A fitted model's guesses for real and hypothetical materials:

ML-DFT-r2SCAN run on amorphous (TeO2)0.644(SiO2)0.226(Ta2O5)0.102(Bi2O3)0.028 (remark: a learned potential made the glass) finished: ε(0) = 16.9